Machine-learning estimates, not calculations

Task: estimate the ML-r2SCAN+rVV10 result for Mg (0001) grown on ZnO₂H₂ (010) (remark: this method failed a lab check: work of separation).
Answer: separation work 1.33 J m-2

Task: estimate the ML-r2SCAN+rVV10 result for Pt₃Si (101̄) grown on Ni₂In₃ (0001).
Answer: separation work 2.85 J m-2

Q: What does ML-r2SCAN+rVV10 give for Cmcm YSi(111) on Fm-3m Cu(111)?
A: The separation work is 2.46 J m-2.

Task: estimate the ML-r2SCAN+rVV10 result for TaNi₂ (001) grown on Na (100).
Answer: separation work 1.82 J m-2

Q: What does ML-r2SCAN+rVV10 give for P4/mmm CuAu(110) on Fm-3m LaH2(111)?
A: The separation work is 2.29 J m-2.

Q: What does ML-r2SCAN+rVV10 give for Ta (100) grown on PbSe (100) (remark: this method failed a lab check: work of separation)?
A: The separation work is 2.57 J m-2.

Q: What does ML-r2SCAN+rVV10 give for Zr(0001) on SnO2(110) (rutile structure) (remark: this method failed a lab check: a work of adhesion's change between two substrates)?
A: The ideal work of separation (W_sep) is 4.62 J m-2.

Q: What does ML-r2SCAN+rVV10 give for Ir₃Si (101) grown on CoSn₂ (100)?
A: The separation work is 2.72 J m-2.

Q: What does ML-r2SCAN+rVV10 give for VB₂ (101̄1) grown on Pt₂Si (112)?
A: The separation work is 2.72 J m-2.

Q: What does ML-r2SCAN+rVV10 give for MoN (101̄1) grown on TiAlN₂ (001) [rock salt (100)]?
A: The separation work is 3.05 J m-2.

Q: What does ML-r2SCAN+rVV10 give for GaSb (110) grown on Cu₃VS₄ (110)?
A: The separation work is 0.73 J m-2.

Task: estimate the ML-r2SCAN+rVV10 result for Pm-3m NbRh3(111) on R-3m CuRhO2(10-14) (remark: this method failed a lab check: work of separation).
Answer: separation work 3.09 J m-2

Q: What does ML-r2SCAN+rVV10 give for Th (111) grown on cubic GaN (110) (remark: this method failed a lab check: work of separation)?
A: The separation work is 2.9 J m-2.

Q: What does ML-r2SCAN+rVV10 give for Co₂MnSi (111) grown on NaLuS₂ (0001) (remark: this method failed a lab check: work of separation)?
A: The separation work is 1.01 J m-2.

Q: What does ML-r2SCAN+rVV10 give for ThNi₂ (101̄1) grown on ZrNi₃ (101̄0)?
A: The separation work is 3.65 J m-2.

Q: What does ML-r2SCAN+rVV10 give for Pm-3m LiTl(110) on F-43m GaAs(110) (remark: this method failed a lab check: work of separation)?
A: The separation work is 0.98 J m-2.

Q: What does ML-r2SCAN+rVV10 give for TaN (101̄0) (P6̄2m) grown on SiO₂ (101) (I4̄2d) (remark: this method failed a lab check: work of separation)?
A: The separation work is 2.89 J m-2.

Task: estimate the ML-r2SCAN+rVV10 result for Fd-3m C(111) on R-3m RbLuS2(10-14).
Answer: separation work 1.46 J m-2

Q: What does ML-r2SCAN+rVV10 give for P42/mnm TaO2(100) on P41212 TeO2(101) (remark: this method failed a lab check: work of separation)?
A: The separation work is 2.01 J m-2.

Task: estimate the ML-r2SCAN+rVV10 result for Co₂FeAl (111) grown on Nb₃B₂ (111).
Answer: separation work 4.66 J m-2

Task: estimate the ML-r2SCAN+rVV10 result for KF (100) grown on Ca₃VN₃ (100).
Answer: separation work 0.64 J m-2

Q: What does ML-r2SCAN+rVV10 give for Ni₂Ge (001) grown on ScAlN₂ (100) [wurtzite (11-20)] (remark: this method failed a lab check: work of separation)?
A: The separation work is 2.16 J m-2.

Task: estimate the ML-r2SCAN+rVV10 result for Pnma Nb2C(011) on Fm-3m NbN(100).
Answer: separation work 2.28 J m-2

Task: estimate the ML-r2SCAN+rVV10 result for RuAl (110)/ilmenite-structured MgTiO₃ (0001) (remark: this method failed a lab check: a work of adhesion's change between two substrates).
Answer: ideal work of separation (W_sep) 0.94 J m-2